Estimates from a network trained on simulations for possibly hypothetical materials (not first-principles results).

With ML-r²SCAN, we obtain for NaLiTa6O16 (Cm) a static relative permittivity of 45.9. With ML-r²SCAN, we obtain for BrCLa2N3 (#198) a static relative permittivity of 16.1. With ML-r²SCAN, we obtain for AlCa2O6Sb (#146) a static relative permittivity of 13.4. With ML-r2SCAN+U and HSE06, we obtain for C2FeO6Ta (#2) a static relative permittivity of 11.0. Calculations on AsOSbSr4 (#107) with ML-r2SCAN and r2SCAN+rVV10 yield a static relative permittivity of 18.8. Calculations on Al2CdTe4 (#82) with ML-r²SCAN yield a static relative permittivity of 9.7. Calculations on Co6Bi3P3Se20 (I-4) with ML-r²SCAN yield a static relative permittivity of 25.3. With ML-r²SCAN, we obtain for Fe6O7(SO4)2 (P-31c) a static relative permittivity of 14.1. With ML-r2SCAN+U and HSE06, we obtain for ordered W0.5Mo0.5F3 (#148) a static relative permittivity of 4.80. Calculations on B6Ga4O15 (#146) with ML-r²SCAN yield a static relative permittivity of 6.30. With ML-HSE06+D3, we obtain for AlS6Y3 (#36) a static relative permittivity of 12.0. With ML-r2SCAN+U+rVV10 and HSE06, we obtain for magnesium iodide (MgI2) (#164) a static relative permittivity of 7.0. With ML-r²SCAN, we obtain for SiTe4Y2 (#166) a static relative permittivity of 42.3. Calculations on Ca2O12P3Ta (#70) with ML-r²SCAN yield a static relative permittivity of 11.1. Calculations on CaF7FeMn (#15) with ML-r2SCAN+U, with HSE06's ε∞ yield a static relative permittivity of 8.7. With ML-r2SCAN and HSE06, we obtain for FNbO4Zr (#12) a static relative permittivity of 16.3. With ML-r2SCAN+rVV10 and PBEsol+U, we obtain for Ag2PuCl5 (Pnma) a static relative permittivity of 10.4. With ML-r2SCAN and HSE06, we obtain for KCoPdO3 (C2/m) a static relative permittivity of 8.2. With ML-r²SCAN, we obtain for B2F2MgO3 (#4) a static relative permittivity of 5.08. With ML-r2SCAN+U, with HSE06's ε∞, we obtain for Al7F24Pt (#2) a static relative permittivity of 5.26. Calculations on beryllium polonide (BePo) (#216) with ML-HSEsol yield a static relative permittivity of 9.5. Calculations on strontium iodide (SrI2) (#136) with ML-r2SCAN+D4 yield a static relative permittivity of 6.05. Calculations on As4Br2Cl4F7OTl3 (#1) with ML-HSE yield a static relative permittivity of 11.2. Calculations on ordered BaZn0.25Cd0.75O2 (#12) with ML-HSEsol yield a static relative permittivity of 23.2.